# Learned estimates of DFT results for materials that may not exist (not first-principles results)

[ML-DFT-r2SCAN] Cu2MgSiTeS3 (Cm) (remark: without LO-TO splitting): top optical phonon = 477 cm-1